Output of a DFT surrogate for materials that may not exist (not first-principles results).

AuRuCd$_{7}$Zr$_{5}$ in P4/mmm, tetragonal | ML-DFT (r2SCAN) | absorption of a small sphere in water (700 to 1350 nm): 4.99 μm²/μm³